Calculated results with some random noise added

Calculations on a nearest-neighbor pair of magnesium replacing a gallium atom and chlorine replacing an oxygen atom in β-Ga2O3 [C2/m] with approximate HSE06 yield a binding energy (positive if they attract) (Cl_O(+1) + Mg_Ga(0) → Cl_O–Mg_Ga(+1)) of 0.67 eV.
With approximate HSE06, we obtain for a vacant Al site beside La replacing an Al atom in α-Al2O3 (remark: La_Al–v_Al can rearrange into a lower defect; v_Al can rearrange into a lower defect) a fixed-charge binding energy (q = -1) of 1.99 eV.
With approximate HSE06, we obtain for a complex of Sr on the Hf site and substitutional Y on the Hf sublattice in HfZrO4 [Pc] (an ordered alloy) a binding energy of the pair in charge state -1 of -0.08 eV.
With approximate HSE06, we obtain for calcium on the hafnium site paired with calcium on the hafnium site in monoclinic HfO2 a binding energy (Fermi level at the conduction band's bottom) of -0.88 eV.
Calculations on Ca on Ga's site next to Ca on Ga's site in wurtzite GaN with approximate HSE06 (remark: the host may rearrange around Ca_Ga–Ca_Ga(+1)) yield a binding energy (positive if they attract) (Fermi level at the valence band's top) of 0.38 eV.
With approximate HSE06, we obtain for Sn occupying one Si site and an interstitial Na atom side by side in diamond cubic Si [Fd-3m] a complex binding energy for total charge +1 of 0.35 eV.
With approximate HSE06, we obtain for the F_C-Si_C complex in 4H-SiC a binding energy when E_F lies at the valence band's top of -0.09 eV.